compound & symmetry & case & theory & ΔE_f [eV] \\
\hline
Ba4CuGa3 & Pmm2 & neutral Cu vacancy, Cu-rich & ML-r²SCAN+rVV10 & 0.36 \\
S₅SbSc₇ & No. 63 & neutral V_S defect, μ_S at the S-rich limit & ML-DFT-r2SCAN & 4.41 \\
WCo₂Ir intermetallic & No. 139 & neutral V_Ir defect, μ_Ir at the Ir-rich limit & ML-DFT-r2SCAN & 2.92 \\
O₈Rb₂Se₂Sr & No. 166 & neutral V_Se defect, μ_Se at the Se-rich limit & ML-DFT-r2SCAN & 6.64 \\
W₂AlCu₃ intermetallic & No. 47 & neutral V_Al defect, μ_Al at the Al-rich limit & ML-DFT-r2SCAN & 2.46 \\
strontium monosilicide & No. 14 & neutral V_Sr defect, μ_Sr at the Sr-rich limit & ML-DFT-r2SCAN & 2.11 \\
NbPNCl7 & P21/c & neutral Cl vacancy, Cl-rich & ML-r²SCAN+rVV10 & 2.27 \\
GeMo₂N₄ & No. 119 & neutral V_N defect, μ_N at the N-rich limit & ML-DFT-r2SCAN & 1.55 \\
calcium iron phosphide Ca₂Fe₁₂P₇ & No. 6 & neutral V_P defect, μ_P at the P-rich limit & ML-DFT-r2SCAN & 2.55 \\
TaSi2N4 & P-6m2 & neutral N vacancy, N-rich & ML-DFT-r2SCAN & 3.82 \\
magnesium zinc selenide MgZn₂Se₃ & No. 9 & neutral V_Se defect, μ_Se at the Se-rich limit & ML-r²SCAN+rVV10 & 3.98 \\
Bi7CoSb24S48 & P1 & neutral Bi vacancy, Bi-rich & ML-DFT-r2SCAN & 1.66 \\